Estimates, from a fitted model

Each compound, then its ML-estimated highest phonon frequency [cm⁻¹]
KAgSe5, 260
KFePHO5, 2200
CrTeS4, 420
I2O7, 910
RbPWO6, 1300
Ir2LiO6Tl3, 680
In0.4Ga0.6H0.2O1.4, 1400
Rb2NaBiBr6, 180
Fe2.8017V0.0283O4, 640
Cl4In3Se16, 290
ScCl3O9, 1100
Ba3SiTe5, 360
ErPbO3 (P6_3cm), 610
DyMoClO4, 880
NaIrC2, 1600
Al2Sn2S7, 490
AlP3O6 (C2/c), 1200
Zn2Co2NiSe6, 260
Ag2C2 (Immm), 1400
Ba2Dy2YSbS9, 370
N16H8Nb2P2O2, 3100
Lu2Ca0.97Te0.534Mo0.356O6, 800
Mn1.5Ca1.5TeO6, 730
PrAlH6, 1700